# Values estimated by a neural network

Within ML-r2SCAN+rVV10, WSi2(110) (I4/mmm) deposited on Cs2Se3(010) (Cmc21) (remark: this method failed a lab check) is found to have a work of separation of 0.84 J/m2. a-Si31.2Mg8.3La2.1O27.4N30.9 was studied in ML-r2SCAN meta-GGA (remark: a learned potential made the glass), where its ε(0) equals 9.0. the RuO2(100) (P42/mnm)/AlF3(11-20) (R-3c) interface was studied in ML-r2SCAN+rVV10 with HSE06 band edges (remark: this method failed a lab check), where its n-type SBH equals 4.99 eV. a-GeAsTeSe (atomic ratio Ge:As:Te:Se = 13:12:17:58) was studied in an ML model of a learned potential, where its density (d) equals 4.38 g/cc.